ML-r2SCANh predicts that monoclinic Fe$_{4}$GeO$_{8}$ (No. 12) has a static dielectric constant κ of 13.7. ML-r2SCAN+U+rVV10 predicts that rhombohedral Mg$_{5}$Mn$_{3}$V$_{2}$Cl$_{20}$ (No. 166) has a hole effective mass m$_{h}$* of 19.7 mₑ. ML-DFT-r2SCAN predicts that tetragonal Y$_{2}$Hf$_{2}$Mg$_{2}$Pd$_{9}$Pt$_{9}$ (No. 123) has an E$_{f}$ of -0.89 eV atom⁻¹. ML-DFT-r2SCAN gives rhombohedral Ca$_{2}$Ti$_{8}$Mn$_{2}$N$_{11}$ (No. 166) a compression modulus of 219 GPa.